A fitted model's guesses for possibly hypothetical materials (not calculations)

## Ca5P8 (space group C2/m, #12), C atom occupying a P lattice site (CP), at the allowed chemical potentials that minimize its formation energy
ML-r²SCAN with HSE06 band edges results
remark: further charges may be stable
energy of defect formation with the Fermi level at the gap centre: 2.73 eV

## BeZnTeS (space group P21/c, #14)
ML-r²SCAN+rVV10 results
average linear thermal expansion coefficient at 300 K: 8.3 ppm/°C

## Na2Ti2Sb2O (space group I4/mmm), (110) surface
ML-r²SCAN results
surface energy γ: 0.70 J/m^2

## SnSiS3 (space group P21/c)
ML-r²SCAN+rVV10 results
bulk modulus B: 22.0 GPa

## CsLaPdO3 (space group C2/m, #12)
ML-r²SCAN results
E_f: -2.14 eV atom⁻¹

## Er3OS2F3 (space group Cc, #9), neutral F vacancy (VF), under fluorine-rich conditions
ML-r²SCAN results
formation energy E_f: 6.74 eV

## BiCuO2 (space group P21/m, #11), Pb atom occupying a Bi lattice site (PbBi)
ML-r²SCAN+rVV10 with HSE06 band edges results
remark: further charges may be stable
transition level ε(0/−) measured from the VBM: 0.24 eV

## Mn3GeC (space group I4/mcm), Ge and Mn on each other's sites, charge: 0
ML-r²SCAN results
close anti-site pair energy: 3.29 eV

## Ag2RuF6 (space group P42/mnm, #136)
ML-r²SCAN0 results
remark: without LO-TO splitting
highest-frequency Γ mode without LO–TO splitting: 614 cm-1

## Sr2MgPN (space group P21/m, #11), calculated at 300 K
ML-r²SCAN results
isotopically pure lattice thermal conductivity: 4.1 W/(m·K)

## SrSc2S4 (space group Pnma)
ML-r²SCAN results
isotopically pure average lattice thermal conductivity at 300 K (r2SCAN, BTE): 3.7 W/(m·K)

## enstatite (magnesium metasilicate), B atom occupying a Si lattice site (BSi)
ML-r²SCAN with HSE06 band edges results
remark: further charges may be stable
transition level ε(+/0) measured from the VBM: 0.85 eV

## I41/amd Sn(101) on I-42m Ag2ZnSnS4(001)
ML-r²SCAN+rVV10 results
remark: this method failed a lab check
separation work: 0.68 J/m^2

## amorphous Ge30Te53Se17
ML-r²SCAN+rVV10 results
remark: a learned potential made the glass
formation energy: 0.00 eV atom⁻¹

## KClO3 (Berthollet's salt) (space group R3m, #160)
ML-r²SCAN results
static dielectric constant: 5.40

## Tl3Si on top of amorphous HfO2
ML-r²SCAN results
remark: a learned potential made the glass
unrelaxed work of separation: 0.47 J/m^2